Task: estimate the ML-r2SCAN+rVV10 result for BeAl₂O₄(101) with a Mo(110) overlayer.
Answer: interlayer distance at the interface 1.7 Å